Crystal	Symmetry	System	Theory	E_surf [J/m^2]
monoclinic RuSi2O6	C2/c, #15	(1 1 2) surface	ML-r2SCAN meta-GGA	1.23